Surrogate-model predictions

Formula	Symmetry	System	Functional	Remark	Result
C	Fd-3m	Re hopping via vacancies, diamond-cubic, on C's site, paired with a vacancy of C, charge 0	ML-HSE06	-	migration barrier 8.23 eV
fluorite CeO2	-	Be on Ce's site next to interstitial Fe	estimated HSE06	shallow levels aren't counted	ε(+2/+1) above the valence band maximum 1.35 eV
HfZrO4	Pc	nearest-neighbor pair of an iron interstitial and an indium atom occupying a zirconium site, an ordered alloy	surrogate HSE06	-	binding energy for In_Zr(-1) + Fe_i(0) → In_Zr–Fe_i(-1) 0.2 eV
wurtzite AlN	-	nearest-neighbor pair of a Ni atom at an interstitial site and a Li_Al substitution	ML-predicted HSE06	shallow levels aren't counted	-1/-2 thermodynamic level (from VBM) 4.04 eV
Y3Al5O12	Ia-3d	As migration by the vacancy mechanism, garnet, on O's site, paired with a vacancy of O, charge -1	estimated r2SCAN	-	energy barrier for diffusion (excluding formation) 3.67 eV
low quartz (SiO2)	-	C on Si's site next to interstitial Cr	ML-predicted HSE06	-	binding energy (attraction positive) for C_Si(0) + Cr_i(0) → C_Si–Cr_i(0) 1.5 eV
4H-SiC	-	1NN complex of Sn on the C sublattice with a single P atom replacing C	ML-estimated HSE06	-	energy gain upon P_C(+1) + Sn_C(0) → P_C–Sn_C(+1) -0.23 eV
In2O3	Ia-3	interstitially diffusing W carrying total charge +2, bixbyite	estimated r2SCAN	-	migration barrier 1.83 eV
HfSiO4	I41/amd	F-on-O substitution with the Mn_i defect as its nearest neighbour	estimated HSE06	-	binding energy with the Fermi level at the conduction band's bottom 0.28 eV
β-Ga2O3	C2/m	H at an interstitial site as a nearest neighbour of an extra Na atom between lattice sites	surrogate HSE06	-	energy released by the reaction H_i(+1) + Na_i(+1) → H_i–Na_i(+2) -0.22 eV
wurtzite GaN	-	Hf at a site normally held by Ga directly beside Sr occupying one Ga site	estimated HSE06	-	binding energy at E_F = the valence band's top -0.01 eV
2H-MoS2	-	single Fe atom replacing Mo as a nearest neighbour of Sr on the Mo sublattice	surrogate HSE06	-	pair binding energy (Fe_Mo(0) + Sr_Mo(-1) → Fe_Mo–Sr_Mo(-1)) 0.26 eV
monoclinic HfO2	P21/c	Ba on Hf's site next to interstitial N	estimated HSE06	-	binding energy (positive if they attract) (between neutral defects) 3.23 eV
wurtzite BeO	-	Cl(O) diffusing via V(O) [-1]	ML-predicted r2SCAN	-	activation energy for migration 5.5 eV
rhombohedral LaAlO3	-	Ga on Al's site next to P on Al's site	estimated HSE06	shallow levels aren't counted	transition level above valence band (+2/0) 4.41 eV
zinc-blende CdTe	F-43m	Re on Cd's site next to Y on Cd's site	estimated HSE06	shallow levels aren't counted	(+2/+1) level measured from the valence band maximum 0.98 eV
bixbyite Sc2O3	-	Al occupying one Sc site as a nearest neighbour of Re on the Sc sublattice	estimated HSE06	shallow levels aren't counted	distance of the +2/+1 level below the conduction band 2.5 eV
zinc-blende ZnS	-	Cl_S-Co_i pair	surrogate HSE06	-	stabilization energy of the pair in Cl_S(+1) + Co_i(-1) → Cl_S–Co_i(0) 0.75 eV
monoclinic ZrO2	P21/c	complex of a Nb_Zr substitution and a Nb_Zr substitution	ML-estimated HSE06	-	binding energy for Nb_Zr(-1) + Nb_Zr(-1) → Nb_Zr–Nb_Zr(-2) -0.1 eV
silicon	-	nearest-neighbor pair of an extra, interstitial carbon atom and substitutional palladium on the silicon sublattice	estimated HSE06	shallow levels aren't counted	transition level above valence band (0/-1) 0.75 eV
zinc-blende SiGe	-	Sb on Si's site next to interstitial Li, an ordered alloy	ML-HSE06	-	pair binding energy (Sb_Si(+1) + Li_i(+1) + 2 e⁻ → Sb_Si–Li_i(0)) 0.11 eV
La2O3	-	interstitial S in charge state 0, hexagonal	estimated r2SCAN	-	migration enthalpy 0.88 eV
c-BN	-	Sc_B substitutional defect as a nearest neighbour of one C atom in place of a host N atom	ML-predicted HSE06	shallow levels aren't counted	energy of the 0/-1 transition below the conduction band bottom 4.18 eV
zinc-blende ZnSe	-	Cu_i defect next to one Ge atom in place of a host Zn atom	ML-estimated HSE06	-	equilibrium binding energy at the valence band's top -0.71 eV
beta-Si3N4	P63/m	nearest-neighbour pair of Zr occupying one Si site and the Zn-on-Si substitution	surrogate HSE06	shallow levels aren't counted	ε(0/-1) above the valence band maximum 0.82 eV
crystalline InGaZnO4, with Ga and Zn ordered in rows	-	Al_In-Be_Ga complex	surrogate HSE06	-	binding energy (positive if they attract) (Al_In(0) + Be_Ga(0) → Al_In–Be_Ga(0)) 0.04 eV
WSe2	P63/mmc	migration of interstitial titanium, bulk 2H, charge +1	ML-HSE06	-	migration barrier 1.62 eV
tetragonal SrTiO3	-	vacancy-assisted F on O sites (with V_O) with charge +1	ML-estimated HSE06	-	migration barrier 1.79 eV
zinc-blende InP	-	fluorine substituting for phosphorus next to a hydrogen interstitial	ML-HSE06	-	E_B (neutral) 1.59 eV
In0.5Ga0.5As, with In and Ga in alternate (001) planes (the real alloy is mostly random)	-	interstitial Mn next to interstitial N	ML-HSE06	shallow levels aren't counted	+1/0 ionization level above the VBM 0.46 eV
zinc-blende AlAs	-	interstitial K next to interstitial Na	ML-estimated HSE06	-	association energy for K_i(+1) + Na_i(+1) + 2 e⁻ → K_i–Na_i(0) -0.02 eV
2H-WS2	P63/mmc	calcium substituting for tungsten paired with iron on the tungsten site	ML-estimated HSE06	shallow levels aren't counted	location of ε(0/-1) above the valence band edge 0.38 eV